(10-1) In17PtAu3Se17S12 surface (P2_1), from the bulk band edges; ML-r2SCAN+rVV10; ionization potential: 5.87 eV
Os(0001) bonded to ZrO2-terminated cubic perovskite-structured BaZrO3(001); ML-r2SCAN+rVV10 with HSE06 band edges; electron barrier: 1.96 eV
Hf3ZrAs4 (P-1); ML-DFT-r2SCAN; plasma frequency: 3.96 eV
CsCeHgTe3 (Cmcm); ML-DFT-HSE06; estimated band gap: 1.97 eV